Neither calculated nor measured, every value below is a machine-learned model's estimate of what the named method would find. Some random noise has been added.

Here the interfacial segregation energy for an interstitial Hf atom at the junction of Mg and SiGe(001) (remark: an idealized interface) is given by surrogate r2SCAN as about -2.57 eV.
The predicted minimum segregation energy (interface minus semiconductor interior, at the most favourable site) for the Cu_i defect at an interface site in the YGa6/Si(001) stack (remark: an idealized interface), using surrogate r2SCAN, is -1.0 eV.
[surrogate r2SCAN] The dopant segregation energy (positive if the dopant prefers the semiconductor interior to every interface site) for Zn at an interstitial site at the interface between Zr2Cu (relaxed from COD 1524981) and Si(111) (remark: an idealized interface) is -2.37 eV.
Our surrogate r2SCAN estimate of the interface segregation energy (referenced to the dopant inside the semiconductor, negative if the best interface site attracts it) for the Se-on-Si substitution at an interface site in the Ga/SiGe(001) stack (remark: an idealized interface) is -2.0 eV.
For the segregation energy (minimum dopant energy over interface sites minus its energy within the semiconductor) for interstitial Li placed at the amorphous SiO1.22N0.52-on-SiGe(001) interface (remark: an idealized interface; a learned potential made the glass), the surrogate r2SCAN value is -3.29 eV.
Method: surrogate r2SCAN; property: bulk-to-interface segregation energy; structure: the C-on-Si substitution located at the Si(001)/LaGa2 boundary (remark: an idealized interface); value: -0.83 eV.
The surrogate r2SCAN prediction for the solute segregation energy (energy with the dopant at its preferred interface site less that with it in the semiconductor) of the Sc3Si5 (AlB2 type with ordered vacancies)/Si(001) interface with an interstitial Zr atom (remark: an idealized interface) is -1.28 eV.
Here the best-site segregation energy (interface minus semiconductor interior) for one Cl atom in an interstitial position at the interface of LaSi2 on SiGe(001) (remark: an idealized interface) is given by surrogate r2SCAN as about -2.87 eV.
With exchange and correlation described by surrogate r2SCAN, the segregation energy (best interface site versus semiconductor bulk, negative values favour pile-up) for an interface between Cu2As and Si(001) containing Mg on the Si sublattice (remark: an idealized interface) is -1.6 eV.
The segregation energy (energy change on moving the dopant from inside the semiconductor to its most stable interface site) obtained with surrogate r2SCAN for a single Te atom replacing Si sitting between the Sb film and the Si(111) surface (remark: an idealized interface) is about -1.4 eV.
Result for substitutional C on the Si site at the junction of W and SiGe(110) (remark: an idealized interface), surrogate r2SCAN level, segregation energy per dopant atom: about -0.93 eV.
Note that the surrogate r2SCAN segregation energy (energy change on moving the dopant from inside the semiconductor to its most stable interface site) for a single B atom replacing Ge at the junction of TaGe2 and Ge(111) (remark: an idealized interface) is about 0.00 eV.
The surrogate r2SCAN data give the interface segregation energy (lowest-energy interface site minus semiconductor bulk site) for In substituting for Si located at the Si(110)/ZrGa boundary (remark: an idealized interface) as -1.6 eV.
Entry for Ge on the Si sublattice at the interface of Hf5Ge3 on Si(111) (remark: an idealized interface): surrogate r2SCAN interfacial dopant segregation energy = -0.08 eV.
[surrogate r2SCAN] The interfacial segregation energy (energy at the preferred interface site, taking the semiconductor interior as zero) for an extra vanadium atom between lattice sites at the junction of GdSi and Si(110) (remark: an idealized interface) is about -2.0 eV.
For a system consisting of an interstitial O atom at the interface of Nb on SiGe(001) (remark: an idealized interface), the surrogate r2SCAN best-site segregation energy is about -0.5 eV.
